According to ML-hybrid DFT (HSE06), the (100) surface of tetragonal BTaO4 in I-4 (from the bulk band edges) has a VBM depth below vacuum of 10.38 eV.

According to ML-DFT (r2SCAN), tetragonal Y2Pt4InAl3 in P-4m2 has a K0 of 134 GPa.

According to ML-DFT (PBEsol), the (010) surface of orthorhombic Sr3LaGe2 in Pmc21 has a γ_surf of 0.60 J/m².

At the ML-r²SCAN+rVV10 with HSE06 band edges level, an Al interstitial (Al(i)) in monoclinic CuCdAlTe3 in Cm (growth conditions giving the lowest defect formation energy) (remark: further charges may be stable) shows a midgap formation energy of 3.20 eV.

At the ML-r²SCAN+rVV10 level, hafnium scandium oxide glass (Sc/(Hf+Sc) = 0.39) (remark: a learned potential made the glass) shows a Young's modulus E of 146 GPa.

At the ML-DFT (r2SCAN) level, tetragonal Hf4Co4Si7 in I4/mmm shows a K0 of 193 GPa.

According to ML-HSE06 with spin–orbit coupling, Al0.0625Ga0.9375As/Al0.5Ga0.5As0.5625Sb0.4375 on InP(001) (remark: this method failed a lab check) has a ΔEc (Al0.5Ga0.5As0.5625Sb0.4375 relative to Al0.0625Ga0.9375As) of 0.66 eV.

According to ML-r²SCAN with HSE06's shift, titanium tantalum barium oxide glass (Ta/(Ti+Ta+Ba) = 0.2, Ba/(Ti+Ta+Ba) = 0.16) (remark: a learned potential made the glass; this method failed a lab check) has an estimated Tauc band gap of 4.23 eV.

According to ML-r²SCAN+rVV10, amorphous Al81B19 oxide (remark: a learned potential made the glass) has a density of 2.98 g/cm³.

At the ML-DFT (r2SCAN) level, trigonal dititanium carbide (Ti2C) in P-3m1 shows a bulk resistivity at room temperature of 31.0 micro-ohm cm.

According to ML-DFT (r2SCAN), the (0001) surface of rhombohedral Na5Mg2 in R-3m has a γ_surf of 0.28 J/m².

At the ML-DFT (r2SCAN) level, orthorhombic LaCu5Zn7 in Imm2 shows a K0 of 105 GPa.